README: all listed values are machine-learned estimates of what the stated method would give and should not be cited as calculations or measurements. Some random noise has been added.

The entry for a film of W(110) on Si-ended 312 MAX-type Ti3SiC2(0001) with an amount of Cl equivalent to 1/3 ML at the interface (remark: not checked against measurements) records the ML-estimated r2SCAN relaxed film-substrate work of separation as 1.34 J/m2.
Applied to Sn(100) bonded to α-cristobalite-type SiO2(111) with 11.4 atoms/nm² of O in between (remark: this method failed a lab check: a work of adhesion's change between two substrates), ML-estimated r2SCAN+rVV10 gives the relaxed work of separation as 0.6 J/m2.
We consider the Ta interstitial adjacent to a single Au interstitial in SiGe, ordered as zinc blende (the real alloy is random) (remark: all defects neutral), for which the ML-estimated HSE06 defect-pair binding energy is 0.99 eV.
For a film of Ag(001) on Nb2O5(111) (B-type pentoxide structure) with 6.0e14 atoms/cm² of F at the interface (remark: this method failed a lab check: a work of adhesion's change between two substrates), the separation energy per unit area (after relaxation, impurity kept on the side that minimizes the energy) expected from ML-estimated r2SCAN+rVV10 is 0.9 J/m².
Turning to interstitial Ti paired with the Se_N substitutional defect at nearest-neighbour distance in BN (F-43m), the ML-estimated HSE06 association energy (energy released on pairing, with all species neutral) amounts to about 0.8 eV.
We report the ML-estimated r2SCAN bulk-to-interface transfer energy (dopant energy at the best interface site minus that in the semiconductor) for Ag at an interstitial site at the buried interface of amorphous Al2O3-covered Si3Ge(001) (remark: an idealized interface; a learned potential made the glass) as -2.1 eV.
Here the interface segregation energy for one C atom in place of a host Ge atom at the Yb (fcc)/Ge(111) interface (remark: an idealized interface) is given by ML-estimated r2SCAN as -1.7 eV.
The short answer is that the ML-estimated HSE06 capture energy (drop in energy on adding one neutral interstitial to the neutral cluster) for Ge (Fd-3m) containing the Na interstitial attached to a vacant site bordered by three P in substitutional positions is 2.5 eV.
Within the ML-estimated HSE06 approximation, the pair binding strength (energy by which the neutral pair lies below its separate neutral constituents) for Si on the B sublattice with the Co_B substitutional defect as its nearest neighbour in zinc-blende BAs takes the value about 0.56 eV.
This section concerns Cu(001)/ZrN(001) (rock salt structure) with 0.54 ML of N between film and substrate (remark: not checked against measurements), whose relaxed work of adhesion in ML-estimated r2SCAN is about 1.6 J/m².
With ML-estimated HSE06, the interstitial trapping energy for a vacancy decorated with four Al on adjacent substitutional sites in silicon with the Hf_i defect attached (remark: all defects neutral) is about 1.65 eV.
We report the ML-estimated HSE06 neutral-pair binding energy (positive when the pair is more stable than its separate neutral parts) for one Na atom in an interstitial position and P at a site normally held by N in adjacent positions in the BN (F-43m) lattice as 0.9 eV.
At the ML-estimated r2SCAN level, the minimum segregation energy (interface minus semiconductor interior, at the most favourable site) for the B-on-Si substitution at an interface site in the Lu (hcp)/Si(110) stack (remark: an idealized interface) is about -0.79 eV.
Checked the ML-estimated r2SCAN best-site segregation energy (interface minus semiconductor interior) for the Ti_i defect at the interface that Si(001) forms with amorphous Sc0.9Hf0.1O1.55 (remark: an idealized interface; a learned potential made the glass) and got about -1.5 eV.
The ML-estimated r2SCAN data give the segregation energy (negative when the best interface site is more stable than a site inside the semiconductor) for Ag at an interstitial site placed at the In-on-Si(110) interface (remark: an idealized interface) as -2.34 eV.
For corundum-type Al2O3(0001) coated with Pt(111), with B at 0.15 monolayer coverage at the boundary (remark: not checked against measurements), the interfacial work of separation expected from ML-estimated r2SCAN is 2.0 J/m2.
The entry for an extra Mn atom between lattice sites in the first coordination shell of Mg substituting for Si in SiGe (F-43m) records the ML-estimated HSE06 binding energy (neutral pair relative to its separate neutral parts, positive if bound) as about 1.6 eV.
For the bulk-to-interface transfer energy (dopant energy at the best interface site minus that in the semiconductor) for the Ca5Ge3/SiGe(110) heterointerface hosting one Nb atom in an interstitial position (remark: an idealized interface), the ML-estimated r2SCAN value is -1.1 eV.
